beta-K2CrO4 (100), from the bulk band edges by ML-r2SCAN => ionization energy 6.10 eV
K2TiF6 in C2/m, (001) surface, from the bulk band edges by ML-r²SCAN+rVV10 => ionization energy 8.54 eV
Li2V3O8 in P-1, (010) surface, from the bulk band edges by ML-r²SCAN+U => ionization energy 6.25 eV
MgNb2V2O8 in P21212, (001) surface, from the bulk band edges by ML-r²SCAN+U+rVV10 => ionization energy 4.07 eV
AgSbSe2 in Pnma, (001) surface, from the bulk band edges by ML-HSE06 => ionization energy 5.65 eV
Y8BiSc7O24 (110) in P-1, triclinic, from the bulk band edges by ML-r2SCAN => ionization energy 4.96 eV
BaSc4O7 (100) in C2/c, monoclinic, from the bulk band edges by ML-r2SCAN => ionization energy 4.90 eV
Rb2PaUO6 (112) in P4/mmm, tetragonal, from the bulk band edges by ML-r2SCAN => ionization energy 4.14 eV